Surrogate-model predictions

fcc Ni(111) on tetragonal VNi₃(001) by ML-estimated r2SCAN+rVV10 => work of separation (WoS) 5.37 J/m2
bcc Mo(111) on α-SrUO₄(011̄2) by ML-estimated r2SCAN+rVV10 (remark: this method failed a lab check: work of separation) => work of separation (WoS) 2.27 J/m2
Pna21 CdP2(100) on Pnma YScO3(100) by ML-estimated r2SCAN+rVV10 => work of separation (WoS) 0.89 J/m2
Fm-3m Li3Sb(111) on F-43m GaN(110) by ML-estimated r2SCAN+rVV10 => work of separation (WoS) 1.25 J/m2
hcp Tl(101̄1) on cubic YbHg(110) by ML-estimated r2SCAN+rVV10 => work of separation (WoS) 1.35 J/m2
cubic MgAu(110) on trigonal SiO₂(101̄1) by ML-estimated r2SCAN+rVV10 (remark: this method failed a lab check: work of separation) => work of separation (WoS) 2.18 J/m2
CsCl-type YbIn(111) on cubic Li₂Te(111) by ML-estimated r2SCAN+rVV10 (remark: this method failed a lab check: work of separation) => work of separation (WoS) 0.64 J/m2
Rh(001) bonded to YAlO₃(010) by ML-estimated r2SCAN+rVV10 (remark: this method failed a lab check: a work of adhesion's change between two substrates) => interfacial cleavage energy 2.38 J/m2